monoclinic Sc4PaAsSe10 (space group No. 12) | ML-r²SCAN+rVV10 | CBM effective mass: 4.6 mₑ
Li4Sc2O5 (space group Pbcn) | ML-DFT-r2SCAN | CBM effective mass: 1.84 mₑ
triclinic Hf(IO3)4 (space group No. 2) | ML-r²SCAN+rVV10 | CBM effective mass: 1.18 mₑ
orthorhombic NiTiMoO6 (space group No. 60), carriers: electrons | ML-HSE06 with spin-orbit coupling where it matters | CBM effective mass: 2.53 mₑ
monoclinic Gd2Zr2O7 (space group No. 14) | ML-DFT-r2SCAN | CBM effective mass: 2.9 mₑ
triclinic Mn3Fe2As(PO4)6 (space group No. 1) | ML-r²SCAN+U | CBM effective mass: 2.23 mₑ
orthorhombic Rb3KTl4Cl8 (space group No. 44) | ML-r²SCAN+rVV10 | CBM effective mass: 0.66 mₑ
monoclinic CaH3SBr3 (space group No. 8) | ML-r²SCAN+rVV10 | CBM effective mass: 0.94 mₑ
RbNaZnF4 (space group P21/m) | ML-DFT-r2SCAN | CBM effective mass: 0.57 mₑ
monoclinic AgMnO4 (space group No. 14) | ML-DFT-r2SCAN | CBM effective mass: 2.14 mₑ
orthorhombic Mg4Se3S (space group No. 65) | ML-r²SCAN+rVV10 | CBM effective mass: 0.32 mₑ
orthorhombic RbAgZrS3 (space group No. 55) | ML-r²SCAN+rVV10 | CBM effective mass: 1.15 mₑ
tetragonal Na2BeGeO4 (space group No. 82) | ML-DFT-r2SCAN | CBM effective mass: 0.46 mₑ
rhombohedral Mg2ZnBr6·12H2O (space group No. 148) | ML-r²SCAN+rVV10 | CBM effective mass: 0.44 mₑ
BaCaHgSb2 (space group Cmc21), carriers: electrons | ML-HSE06 with spin-orbit coupling where it matters, over all directions | CBM effective mass: 0.204 mₑ
MnZn3Co2F14 (space group R3) | ML-r²SCAN+U+rVV10 | CBM effective mass: 24.6 mₑ
monoclinic NH (space group No. 12) | ML-r²SCAN+rVV10 | CBM effective mass: 1.20 mₑ
monoclinic SrNi2Cl8 (space group No. 5) | ML-r²SCAN+U | CBM effective mass: 6.9 mₑ
monoclinic Ba2(O2)F2 (space group No. 12) | ML-DFT-r2SCAN | CBM effective mass: 1.18 mₑ
monoclinic MgSO3 (space group No. 14) | ML-r²SCAN+rVV10 | CBM effective mass: 2.32 mₑ
rhombohedral CsLiIn2Cl8 (space group No. 148) | ML-r²SCAN+rVV10 | CBM effective mass: 0.63 mₑ
orthorhombic Ag2BiAsS4 (space group No. 74) | ML-DFT-r2SCAN | CBM effective mass: 0.249 mₑ
triclinic (PH4)2Mo4O13 (space group No. 2) | ML-r²SCAN+rVV10 | CBM effective mass: 11.7 mₑ
CuMgO2 (space group Cmme) | ML-DFT-r2SCAN | CBM effective mass: 1.60 mₑ